Machine-learning estimates, not calculations

P42/mnm Ti2N(210) on P63/mmc Ti2AlC(0001)
functional: ML-r²SCAN+rVV10
interface separation energy: 4.4 J/m2